| Formula | Method | Free energy of segregation to grain boundaries [eV] |
|---|---|---|
| Bi solute in Ni at 650 K | ML-r2SCAN | -1.15 |